Estimates for ideal, clean interfaces

Task: estimate the surrogate r2SCAN+rVV10 result for OsSi(110) (P2<sub>1</sub>3) deposited on SrTiO<sub>3</sub>(110) (Pm-3m).
Answer: interface separation energy 1.72 J/m²

Q: What does surrogate r2SCAN+rVV10 give for NbAs(101) (I4<sub>1</sub>md) deposited on MgSb<sub>2</sub>O<sub>6</sub>(100) (P4<sub>2</sub>/mnm) (remark: this method failed a lab check: work of separation)?
A: The interface separation energy is 2.58 J/m².

Q: What does surrogate r2SCAN+rVV10 give for Ag<sub>2</sub>BaSnS<sub>4</sub>(100) (I222) deposited on BeTe(111)A (F-43m)?
A: The interface separation energy is 0.84 J/m².

Task: estimate the surrogate r2SCAN+rVV10 result for LuMg(110) (Pm-3m) deposited on TiAl<sub>3</sub>(001) (I4/mmm).
Answer: interface separation energy 2.87 J/m²

Q: What does surrogate r2SCAN+rVV10 give for Os(0001) on Si-ended W5Si3(110) (W5Si3 structure) (remark: this method has passed no lab check, and failed one on pairs that react)?
A: The work of interfacial separation per unit area is 4.17 J/m².

Q: What does surrogate r2SCAN+rVV10 give for Ti<sub>3</sub>SiC<sub>2</sub>(0001) (P6<sub>3</sub>/mmc) deposited on HfB<sub>2</sub>(10-11) (P6/mmm)?
A: The interface separation energy is 4.18 J/m².

Q: What does surrogate r2SCAN+rVV10 give for RbTbSe<sub>2</sub>(10-14) (R-3m) deposited on ZnTe(110) (F-43m)?
A: The interface separation energy is 0.39 J/m².

Task: estimate the surrogate r2SCAN+rVV10 result for Co(100) (Fm-3m) deposited on V<sub>6</sub>C<sub>5</sub>(0001) (P3<sub>1</sub>12).
Answer: interface separation energy 5.41 J/m²

Task: estimate the surrogate r2SCAN+rVV10 result for Ag<sub>3</sub>Sn(001) (Pmmn) deposited on TiB(101) (Pnma).
Answer: interface separation energy 3.09 J/m²

Q: What does surrogate r2SCAN+rVV10 give for Fm-3m LuN(100) on Fm-3m LaN(100)?
A: The interface separation energy is 0.87 J/m².

Q: What does surrogate r2SCAN+rVV10 give for SiTe<sub>2</sub>(10-10) (P-3m1) deposited on PdTe(0001) (P6<sub>3</sub>/mmc)?
A: The interface separation energy is 1.32 J/m².

Task: estimate the surrogate r2SCAN+rVV10 result for P63/mmc Ti3AlC2(0001) on P6/mmm LaZn5(0001).
Answer: interface separation energy 3.95 J/m²